Surrogate-model predictions

| Formula | Functional | Remark | Work of separation W$_{sep}$ [J m-2] |
|---|---|---|---|
| praseodymium dihydride (110) (Fm-3m) grown on terbium oxytelluride (103) (I4/mmm) | estimated r2SCAN+rVV10 | this method failed a lab check: work of separation | 1.35 |
| Fm-3m Rh(100) on I4/mmm Ba2ZrS4(101) | estimated r2SCAN+rVV10 | this method failed a lab check: work of separation | 1.9 |
| iron platinum (001) (P4/mmm) grown on strontium metatantalate (100) (Pnma) | estimated r2SCAN+rVV10 | this method failed a lab check: work of separation | 1.42 |
| Pbcn V2C(110) on Fm-3m Ag(110) | estimated r2SCAN+rVV10 | - | 3.48 |